# Values estimated by a neural network for possibly hypothetical materials (not first-principles results)

the amorphous HfO2–CaOs interface, interfacial oxygen 2 nm⁻² was studied in ML-r2SCAN meta-GGA (remark: a learned potential made the glass; this method failed a lab check), where its effective work function (EWF) equals 3.39 eV.

the amorphous HfO2–AgSn interface, interfacial oxygen 2 nm⁻² was studied in ML-r2SCAN meta-GGA (remark: a learned potential made the glass; this method failed a lab check), where its effective work function (EWF) equals 4.70 eV.

the amorphous Al2O3–AuTi interface was studied in ML-r2SCAN meta-GGA (remark: a learned potential made the glass; this method failed a lab check), where its effective work function (EWF) equals 4.03 eV.

Within ML-r2SCAN meta-GGA, the amorphous Al2O3–Ru3Zr interface, interfacial oxygen 4.5 nm⁻² (remark: a learned potential made the glass; this method failed a lab check) is found to have an effective work function (EWF) of 4.57 eV.

Within ML-r2SCAN meta-GGA, the amorphous Al2O3–Hf3Re interface, interfacial oxygen 2 nm⁻² (remark: a learned potential made the glass; this method failed a lab check) is found to have an effective work function (EWF) of 3.63 eV.

the amorphous Al2O3–crystalline Zr3WN4 interface, interfacial oxygen 2 nm⁻² was studied in ML-r2SCAN meta-GGA (remark: a learned potential made the glass; this method failed a lab check), where its effective work function (EWF) equals 3.82 eV.

Within ML-r2SCAN meta-GGA, Pb3W on amorphous ZrO2 (remark: a learned potential made the glass; this method failed a lab check) is found to have an effective work function (EWF) of 4.16 eV.

Within ML-r2SCAN meta-GGA, the amorphous SiO2–HfGa interface (remark: a learned potential made the glass; this method failed a lab check) is found to have an effective work function (EWF) of 4.09 eV.